All values below are estimates from a machine-learned model of what the named method would give, not calculations or measurements. Some random noise has been added.

Result for the Ca-Cu pair (Ca_{Ge}–Cu_{Si}) in zinc-blende Si0.5Ge0.5 (F-43m, cubic, ordered alloy), estimated DFT-HSE06 level, binding energy (positive if they attract) (between neutral defects): 2.1 eV.
Estimated DFT-HSE06 | the ($\mathrm{Al_{Si}}$ + $\mathrm{C_{i}}$) complex in zinc blende SiGe (F-43m, No. 216, ordered alloy structure) | E$_{b}$ (neutral pair from neutral constituents, isolated defects minus complex) | 1.54 eV
The estimated DFT-HSE06 prediction for the pair binding energy (neutral pair from neutral constituents, positive if bound) of the tin-niobium pair (Sn_Ge–Nb_Ge) in α-germanium is 0.9 eV.
Entry for a Re–Ru defect pair (ReSi–RuSi) in zincblende Si₀.₅Ge₀.₅ (chemically ordered alloy): estimated DFT-HSE06 pair binding energy for neutral pair from neutral constituents (positive if bound) = about 0.28 eV.
For a vacant site bordered by two In and two Si in substitutional positions in diamond-cubic Ge (Fd-3m) (remark: all defects neutral), we find the estimated DFT-HSE06 total vacancy-dopant binding energy to be 1.9 eV.
